Estimates, from a fitted model

Columns: ML-estimated band-gap energy [electronvolts]; ML-estimated temperature of fusion [K]; ML-estimated thermal conductivity [W m⁻¹ K⁻¹]; ML-estimated Debye characteristic temperature [kelvins]; ML-estimated bulk modulus [GPa]
TlBiP2S0.84Se6.16 = 1.36 830 0.54 161 25.6
Ba3Te6In2 = 1.34 1200 0.54 149 26.2
BSb0.85N0.15 = 0.88 1300 28 457 120
Ir0.3Zr0.7SiO4 = 3.23 1900 5.6 544 176
KNb0.8Ta0.2O3 = 3.24 1600 3.0 442 124
Sb0.1Nb1.9Sn2O7 = 2.50 1200 1.5 353 73
ZnSiPSb = 1.56 1200 9 341 75
Ca2NiO7Si2 (P-421m) = 5.23 1800 2.6 500 105
hexagonal Rb1.2Cs4.8K3GaSb4 (#194) = 0.79 890 0.40 128 15.3
KSrSb = 1.24 1300 1.4 201 25.3
Bi0.94Y0.06FeO3 = 2.28 1400 3.0 325 113
Cu2GeSe1.78S1.22 = 1.22 980 1.4 270 71
RbCdPdO3F = 2.10 1200 1.9 261 66
Bi3S2NO = 0.92 1000 0.9 199 59
orthorhombic Sr3Al4S9 (#62) = 4.24 1400 1.5 308 41.4
Li3InP2 = 1.84 1300 5.4 441 45.8